# Output of a DFT surrogate

Crystal  Symmetry  Case  Functional  Remark  Result
monolayer PdSe2 on ZrTe2  -  -  ML-r2SCAN+rVV10  -  work per unit area to rigidly separate the interface 0.3 J m-2
Ti2Ag4O3  R-3  -  ML-r²SCAN  -  predicted E_gap 0.0 eV
ZnTe  P63mc  interstitial Te, in the growth that favours it most  ML-r2SCAN+rVV10 with HSE06 band edges  further charges may be stable  defect formation energy E^f for a mid-gap Fermi level 2.6 eV
Sr3Au2Sb2(1 1 2) surface  Immm, no. 71  -  ML-r²SCAN  -  work function Φ 3.4 eV